# A fitted model's guesses

| crystal | symmetry | system | theory | remark | result |
|---|---|---|---|---|---|
| β-AlInₓGa₁₋ₓO₃ (x = 0.5)/β-Al₁.₂₅In₀.₂₅Ga₀.₅O₃ heterojunction, (2̄01) orientation, at the in-plane lattice constant of β-Al₀.₇₅Ga₁.₂₅O₃ | - | - | an ML model of a dielectric-dependent hybrid+SOC | this method failed a lab check | ΔE_c (second layer relative to the first layer) 0.54 eV |
| Mg₃Co₂P₂ | Cmcm | - | ML-DFT (r2SCAN) | - | predicted energy band gap 0.00 eV |
| BaCa₂Pt | Cmcm | (1 0 0) surface | ML-DFT (r2SCAN) | - | surface energy 0.47 J/m² |
| boron arsenide | F4̄3m | B interstitial | ML-hybrid DFT (HSE06) | further charges may be stable | (0/-1) defect level above the top of the valence band 1.15 eV |
| Sc₇Ti₂Cu₃Sb₁₃ | P2/m | (1 1 2̄) surface | ML-DFT (r2SCAN) | - | surface energy 0.72 J/m² |
| In (110) (I4/mmm)/Ta₅B₆ (111) (Cmmm) | - | - | ML-r2SCAN+rVV10 | this method failed a lab check | W_sep 2.18 J/m² |
| SrNi(WO₄)₂ | R3̄ | V_Sr migration, ion charge: 2, path: the easiest | ML-HSE06 on a learned potential's paths | - | diffusion barrier 2.29 eV |
| Hf2TiN4 | P21 | - | ML-DFT (r2SCAN) | - | r2SCAN electronic dielectric constant 11.3 |
| Sb₃N₅ | Cmcm | - | ML-DFT (r2SCAN) | - | high-frequency dielectric constant 7.45 |
| Lu₄As₃Se₉₃ glass (at.%) | - | - | ML-r2SCAN with HSE06's shift | a learned potential made the glass; this method failed a lab check | predicted optical gap E_opt from Tauc extrapolation 1.46 eV |
| Ga₂MnPdPt₂Al₂ | P4̄m2 | - | ML-DFT (r2SCAN) | - | incompressibility 158 GPa |
| Cs₂Cu₂HfSe₄ | C222 | 300 K | ML-r2SCAN+rVV10 | - | lattice thermal conductivity κ_pure of isotopically pure material 1.18 W m⁻¹ K⁻¹ |